Predictions of a model fitted to DFT for materials that may not exist (not simulated directly):

| Formula | Theory | Schottky barrier height for electrons [eV] |
|---|---|---|
| In(101) on InTaO4(−111) (wolframite structure) | ML-r²SCAN+rVV10 with HSE06 band edges | 1.78 |
| Ta(110) in contact with Mg-terminated KMgF$_{3}$(001) | ML-r²SCAN+rVV10 with HSE06 band edges | 3.54 |
| Rh(001) on KTaO3(110) (cubic perovskite structure) | ML-r²SCAN+rVV10 with HSE06 band edges | 0.15 |
| Ag(001) on SiO2(101) (α-cristobalite structure) | ML-r²SCAN+rVV10 with HSE06 band edges | 3.43 |
| RuAl(110) in contact with MgO(001) | ML-r²SCAN+rVV10 with HSE06 band edges | 3.46 |
| Pt$_{3}$Sn(111) in contact with LiNbO$_{3}$(11−20) | ML-r²SCAN+rVV10 with HSE06 band edges | 1.22 |
| Ni(111) in contact with YAlO$_{3}$(100) | ML-r²SCAN+rVV10 with HSE06 band edges | 3.39 |
| In(101) in contact with YAlO$_{3}$(010) | ML-r²SCAN+rVV10 with HSE06 band edges | 3.52 |